Machine-learning estimates, not calculations

At the estimated HSE06 level, substitutional Mo on the La sublattice next to an extra, interstitial Be atom in hexagonal La2O3 shows a binding energy of the complex formed via Mo_La(+1) + Be_i(0) → Mo_La–Be_i(+1) of 0.88 eV.
At the ML-estimated HSE06 level, a nearest-neighbor pair of Sn on the Al site and Be substituting for La in rhombohedral LaAlO3 (R-3c) shows a binding energy associated with Be_La(0) + Sn_Al(+1) → Be_La–Sn_Al(+1) of 0.39 eV.
At the surrogate HSE06 level, B on In's site next to Na on In's site in crystalline InGaZnO4, with Ga and Zn ordered in rows shows a charge-conserving binding energy for B_In(+1) + Na_In(0) → B_In–Na_In(+1) of 1.13 eV.
According to ML-predicted HSE06, the Cl interstitial paired with substitutional Ti on the Si site at nearest-neighbour distance in 4H-SiC has a binding energy with the Fermi level at the conduction band's bottom of 0.74 eV.
According to ML-predicted HSE06, F on O's site next to N on O's site in wurtzite BeO has a binding energy at E_F = the conduction band's bottom of -1.3 eV.
At the ML-HSE06 level, a complex of a Re-for-Hf substitution and interstitial vanadium in baddeleyite-type hafnium oxide shows a pair binding energy (Re_Hf⁺ + vanadiumᵢ⁺ ⇌ (Re_Hf–vanadiumᵢ)²⁺, > 0 is attractive) of 0.43 eV.
According to ML-HSE06, the nearest-neighbour configuration of the Al_B substitutional defect and the In_B substitutional defect in cubic BN has a stabilization energy of the pair in Al_B(0) + In_B(+1) → Al_B–In_B(+1) of -0.04 eV.
According to surrogate HSE06, S at a site normally held by O directly beside an empty O lattice site in hexagonal GeO2 has an energy released by the reaction S_O(0) + v_O(+2) → S_O–v_O(+2) of 0.72 eV.
At the estimated HSE06 level, the Ga_i defect with the Ge_Ga substitutional defect as its nearest neighbour in beta-Ga2O3 shows a pair binding energy at total charge +4 of -1.07 eV.
At the ML-estimated HSE06 level, an extra, interstitial H atom paired with a Li interstitial in bixbyite Sc2O3 shows a binding energy (positive if they attract) (H_i(-1) + Li_i(+1) → H_i–Li_i(0)) of 0.57 eV.
According to surrogate HSE06, silicon substituting for cerium beside scandium on the cerium site in ceria (CeO2) (Fm-3m) has an energy lowering upon pairing, Sc_Ce(+1) + Si_Ce(+1) → Sc_Ce–Si_Ce(+2) of 0.65 eV.
At the ML-estimated HSE06 level, a complex of Bi on the Si sublattice and one K atom in place of a host Si atom at nearest-neighbour separation in diamond cubic Si (Fd-3m) shows a pair binding energy at total charge +2 of 0.49 eV.